Rough figures, taken from calculations and perturbed at random

Q: What does approximate HSE06 give for a C_{O}-Ba_{Hf} pair in monoclinic HfO2 (remark: the host may rearrange around Ba_Hf–C_O(+6); Ba_Hf–C_O(+6) may not be converged; the host may rearrange around Ba_Hf–C_O(+4); Ba_Hf–C_O(+4) may not be converged)?
A: The transition level above valence band (+6/+4) is 0.06 eV.